{"formula": "Sr2Hf3O8", "sg": "C2/m", "xc": "ML-r²SCAN", "static dielectric constant ε_0": 14.2}
{"formula": "NaLiSc2S4O16", "sg": "No. 194", "xc": "ML-r²SCAN", "static dielectric constant ε_0": 8.1}